Surrogate-model predictions

Compound & Method & Remark & Work of separation W_sep [J/m^2] \\
\hline
Cu₆Sn₅(001) on top of SiC(110) (F4̄3m) & estimated r2SCAN+rVV10 & this method failed a lab check: work of separation & 2.14 \\